Surrogate-model predictions for real and hypothetical materials (not first-principles results).

ScRhCuGa (110) (space group F-43m) / ML-r2SCAN meta-GGA / work function: 3.94 eV
Ag2GeSnTe4 (space group Fmm2) / ML-HSE06 hybrid DFT / estimated E_g: 0.12 eV
RhSbAs (space group P21/c), C on As's site, in the growth that favours it most / ML-r2SCAN with HSE06 band edges (remark: further charges may be stable) / energy of defect formation with the Fermi level at the gap centre: 3.65 eV
MgCa3Te4 (space group Ama2) / ML-HSE06, on the structure from r2SCAN+U / electronic dielectric constant: 5.61
Ca2ZnSi3 (space group I4/mmm) / ML-r2SCAN meta-GGA / modulus of elasticity in shear: 45.0 GPa
Li15Zn6RuPt4Rh2 (100) (space group P1) / ML-r2SCAN+rVV10 / work function: 3.24 eV
β-W, dilute Al dopant / ML-r2SCAN meta-GGA / impurity solution energy relative to its pure element: 0.01 eV
CuAl3As2Se2 (space group P-4m2), N_Se / ML-r2SCAN with HSE06 band edges (remark: further charges may be stable) / ε(-/0) − E_v: 0.47 eV
MnAu12Zn3 (10-10) (space group P63/mmc) / ML-r2SCAN meta-GGA / work function: 4.87 eV
ScRh2Ge3 (space group I4/mmm) / ML-r2SCAN meta-GGA / E_f: -0.62 eV atom⁻¹
amorphous 71HfO2-29La2O3 (mol%) / ML-r2SCAN+rVV10 (remark: a learned potential made the glass) / Young's modulus E: 108 GPa
monolayer h-BN in contact with Ag(111) / ML-r2SCAN+rVV10 with HSE06 band edges (remark: this method failed a lab check) / barrier height Φ_Bn: 2.67 eV
KAgBr2 (151) (space group Cmcm) / ML-r2SCAN meta-GGA / E_surf: 0.18 J/m^2
Al(001)/VN(001) (rock salt type) stack / ML-r2SCAN+rVV10 (remark: this method failed a lab check) / ideal work of separation (W_sep): 1.46 J/m^2
BaHfSi3O9 (space group P-6c2), N_Si, at the allowed chemical potentials that minimize its formation energy / ML-r2SCAN with HSE06 band edges (remark: further charges may be stable) / energy of defect formation with the Fermi level at the gap centre: 6.03 eV
YC2 on ZnS(110) / ML-r2SCAN with HSE06 band edges (remark: this method failed a lab check) / barrier height Φ_Bn: 1.06 eV